However they are worded, all statements below give machine-learned estimates of the named method's results, not calculations or measurements. Some random noise has been added.

The short answer is that the ML-predicted HSE06 neutral complex binding energy for Zr substituting for W next to an extra Ag atom between lattice sites in bulk 2H-WS2 is 1.8 eV.
In the case of the Y_Mo substitutional defect with the Si-on-S substitution as its nearest neighbour in bulk 2H-MoS2, the pair binding strength (energy by which the neutral pair lies below its separate neutral constituents) from ML-predicted HSE06 is about 0.1 eV.
According to ML-predicted r2SCAN, the interfacial work of separation for an interface holding a sheet density of 4.3e14 S atoms per cm² between TiAl(101) and delafossite-type PtCoO2(01-12) (remark: not checked against measurements) equals 1.1 J/m2.
Next is the first-neighbour pair formed by H at an interstitial site and Br on the As sublattice in AlAs (F-43m), where ML-predicted HSE06 puts the defect binding energy (pair and separate parts all uncharged, positive means bound) at about 1.4 eV.
If you need the defect-pair binding energy for the Zr interstitial and O at a site normally held by Te on neighbouring sites in zinc-blende CdTe (remark: all defects neutral), ML-predicted HSE06 gives 1.8 eV.
Method: ML-predicted HSE06; property: binding energy (separated minus paired, all defects neutral); structure: Br occupying one O site paired with the Pd_Mg substitutional defect at nearest-neighbour distance in rock-salt MgO; value: 2.5 eV.
Using ML-predicted HSE06, we find that the incremental binding energy (separate cluster and interstitial minus the combined complex, all neutral) for Nb at an interstitial site held at the P3V complex in germanium is 3.28 eV.
Applied to Y substituting for Ga and the Pd_i defect on neighbouring sites in GaSb, ML-predicted HSE06 gives the neutral binding energy (referenced to the two isolated neutral defects, positive if pairing is favoured) as 1.3 eV.
In the ML-predicted HSE06 description of the complex formed when Nb at an interstitial site joins a complex of one vacancy and four B on adjoining lattice sites in silicon, the interstitial binding energy (relative to the existing neutral cluster and a distant neutral interstitial, positive if bound) is 3.7 eV.
With the ML-predicted r2SCAN functional, the interfacial segregation energy (energy at the preferred interface site, taking the semiconductor interior as zero) for the Sc interstitial at the interface of Ni2Ge (Co2Si type) on Si(110) (remark: an idealized interface) works out to -2.77 eV.
In the case of Pd(001)/baddeleyite-type HfO2(-111) with a sheet density of 1.1e15 F atoms per cm² between film and substrate (remark: this method failed a lab check: a work of adhesion's change between two substrates), the relaxed adhesion energy (work per area to split the interface, minimized over which surface keeps the impurity) from ML-predicted r2SCAN+rVV10 is 1.82 J/m².
In the case of a single Si vacancy adjacent to Zn occupying one Ge site in SiGe, the defect binding energy (pair and separate parts all uncharged, positive means bound) from ML-predicted HSE06 is 1.6 eV.
What does ML-predicted HSE06 give for the pair binding energy (neutral charge states, negative if unbound) of one Br atom in place of a host Se atom directly beside an added Ru atom on top of the layer in monolayer WSe2? 0.8 eV.
